{"formula": "Zn2AlNbO6", "sg": "I4/m", "case": "Mo on Nb's site", "xc": "ML-r2SCAN with HSE06 band edges", "remark": "further charges may be stable", "transition level above valence band (0/-1) [eV]": 3.84}
{"formula": "CaAl2Si2O8", "sg": "P-1, No. 2", "case": "magnesium dopant on an aluminum site (Mg_Al)", "xc": "ML-DFT-HSE06", "remark": "further charges may be stable", "transition level above valence band (0/-1) [eV]": 1.07}
{"formula": "FeSi2N3", "sg": "Cmcm, No. 63", "case": "iron vacancy (V_Fe)", "xc": "ML-DFT-HSE06", "remark": "further charges may be stable", "transition level above valence band (0/-1) [eV]": 0.95}
{"formula": "Nd2Er4O9", "sg": "I-4m2, No. 119", "case": "oxygen vacancy (V_O)", "xc": "ML-DD-RSH-CAM", "remark": "further charges may be stable; 4f levels left out", "transition level above valence band (0/-1) [eV]": 5.88}